Estimates for ideal, clean interfaces

- Pm-3m YZn(100) on P63/mmc CuScO2(11-20): surrogate r2SCAN+rVV10 (remark: this method failed a lab check: work of separation) work of separation 1.95 J/m²
- Cc Cu2GeS3(010) on F-43m LiAlGe(110): surrogate r2SCAN+rVV10 work of separation 1.09 J/m²
- HoHg (111) (Pm3̄m) on Sb₂Te (0001) (P3̄m1): surrogate r2SCAN+rVV10 work of separation 2.35 J/m²
- Fe (110)/Al-terminated Ti₂AlC (0001) interface: surrogate r2SCAN+rVV10 (remark: this method has passed no lab check, and failed one on pairs that react) work of separation 3.87 J/m²
- TiN (100) (Fm3̄m) on Ho (0001) (P6₃/mmc): surrogate r2SCAN+rVV10 work of separation 2.47 J/m²
- Fd-3m LaRh2(110) on F-43m LuNiSb(110): surrogate r2SCAN+rVV10 (remark: this method failed a lab check: work of separation) work of separation 2.6 J/m²
- BaMoO₃ (110) (Pm3̄m) on YScO₃ (100) (Pnma): surrogate r2SCAN+rVV10 (remark: this method failed a lab check: work of separation) work of separation 2.76 J/m²
- Pm-3m YAg(100) on R-3m KLaO2(10-14): surrogate r2SCAN+rVV10 (remark: this method failed a lab check: work of separation) work of separation 1.47 J/m²